Estimates, from a fitted model

For each compound: ML-estimated highest phonon frequency [cm⁻¹]; ML-estimated atomic volume Ω [Å³]; ML-estimated thermal conductivity [W/m·K]; ML-estimated enthalpy of formation from the elements [eV/atom]
TeH6C2Cl2: 2900 14.4 1.7 -0.20
NdB₂Si₂: 740 14.4 37 -0.56
NaYSe₂: 200 25 3.1 -1.95
hafnium diarsenide (HfAs₂) (Pnma): 250 18.6 4.4 -0.85
NaLiMoS₄: 510 23 1.6 -0.93
InAg₃O₃: 550 14.8 1.6 -0.75
Li₃HoGe₂O₇: 850 11.7 2.8 -2.54
BaSnAlH: 1100 24 3.8 -0.56
Zr₉NbI₃O₁₆F₆: 900 16.4 2.2 -3.43
Sb₄Ge₀.₅₇Si₂.₄₃O₁₂: 1000 14.6 2.5 -2.14
PrDyP₂: 290 24 4.5 -1.71
AgSe2Cl: 260 25 0.52 -0.27
Sr₂Fe₀.₉₆₀₃Mn₀.₀₀₉₇Te₀.₈₉O₆: 760 12.5 3.8 -2.38
VFeSn₂O₆: 700 11.9 3.6 -1.95
TlBH8O7: 3500 9.0 1.4 -1.23
CoGaS3: 420 18.4 4.6 -0.72